compound, functional, remark, density (d) [g/cm³]
amorphous Ni51W49 oxide, ML-r2SCAN+rVV10, a learned potential made the glass, 5.89
"a-Ga–Y–In–O (21.2 at.% Ga, 9.6 at.% Y, 9.2 at.% In and 60 at.% O)", ML-r2SCAN+rVV10, a learned potential made the glass, 5.62
TiGaHfB metallic glass (atomic ratio Ti:Ga:Hf:B = 54:29:6:11), ML-r²SCAN, a learned potential made the glass, 6.01
amorphous Nb82La18 oxide, ML-r2SCAN+rVV10, a learned potential made the glass, 4.73
"a-Sn–Ge–Al–Zn–O (15.5 at.% Sn, 11.7 at.% Ge, 4.2 at.% Al, 3.9 at.% Zn and 64.7 at.% O)", ML-r2SCAN+rVV10, a learned potential made the glass, 5.44
"a-Al–Ba–O (35.1 at.% Al, 6.2 at.% Ba and 58.8 at.% O)", ML-r2SCAN+rVV10, a learned potential made the glass, 3.53
a-AsTeSe (atomic ratio As:Te:Se = 64:3:33), ML-r2SCAN+rVV10, a learned potential made the glass, 4.59
"a-Si–Hf–O–N (33.4 at.% Si, 1.8 at.% Hf, 53.8 at.% O and 11 at.% N)", ML-r2SCAN+rVV10, a learned potential made the glass, 2.69